Estimated by a model fitted to DFT

compound  theory  remark  work of separation [J m⁻²]
Cu(100)/ZnV2O6(10-1) stack  estimated r2SCAN+rVV10  this method failed a lab check: work of separation  1.2
Ta2GaC(0001)/CaO2H2(0001) stack  estimated r2SCAN+rVV10  this method failed a lab check: work of separation  0.6